Task: estimate the ML-r2SCAN+U result for Zn3NiFe8O16 (P-4m2, no. 115).
Answer: average phonon frequency 355 1/cm

Task: estimate the ML-DFT (r2SCAN) result for YAuSi2 (I41/amd, no. 141).
Answer: imaginary dielectric function ε2 (interband only) at 0.5 eV 51